Estimates only: a machine-learned model predicted what each named method would give, and no value below is a calculation or measurement. Some random noise has been added.

The entry for V-ended V3Si(001) coated with Mg(0001), with 6.4e14 atoms/cm² of Si at the boundary (remark: this method has passed no lab check, and failed one on pairs that react) records the estimated r2SCAN+rVV10 interfacial work of separation as about 1.8 J m-2.
We report the estimated r²SCAN film-substrate work of separation (including relaxation, with the impurity remaining on the surface where it is more stable) for the Pb(111)/AlF3(01-12) junction incorporating 5.2e14 atoms/cm² of Ti (remark: not checked against measurements) as 0.09 J m-2.
Applied to the interface between Al(111) and HfSi2(111) containing 13.2 atoms of Zr per square nanometre (remark: this method has passed no lab check, and failed one on pairs that react), estimated r2SCAN+rVV10 gives the separation energy per unit area (after relaxation, impurity kept on the side that minimizes the energy) as 3.1 J m-2.
What does estimated r²SCAN give for the interfacial work of separation (both surfaces relaxed, impurity retained by the one that binds it more strongly) of a film of Au(111) on CoSi(110) with 0.18 ML of Ti at the interface (remark: not checked against measurements)? about 2.19 J m-2.
